Rough figures, taken from calculations and perturbed at random

Crystal & Symmetry & Case & Method & Remark & Result \\
\hline
GeO2 & P42/mnm & Na migration by the interstitial mechanism, rutile, charge +1 & approximate r2SCAN & - & energy barrier for migration along [0 0 1] 0.29 eV \\
zinc-blende gallium(III) arsenide & F$\bar{4}$3m & diffusion of the Y$_{Ga}$-Va$_{Ga}$ complex, triply negative & approximate r2SCAN & - & E$_{mig}$ for 3D diffusion 1.96 eV \\
Y2O3 & Ia-3 & Ru migration by the interstitial mechanism, bixbyite, charge +2 & approximate r2SCAN & At the highest saddle the closed shell isn't the lowest electronic state; If the spin changes on the way, to 2 unpaired electrons, the barrier in r2SCAN could be as low as 3.00 eV; If the spin changes on the way, to 2 unpaired electrons, the barrier in HSE06 could be as low as 3.08 eV; If the spin changes on the way, to 4 unpaired electrons, the barrier in r2SCAN in the smaller cell could be as low as 3.35 eV & E$_{mig}$ for 3D diffusion 3.65 eV \\
ZnTe & F-43m & In migration by the vacancy mechanism, zinc-blende, on Zn's site, paired with a vacancy of Zn, charge -1 & approximate HSE06 & - & E$_{mig}$ for 3D diffusion 1 eV \\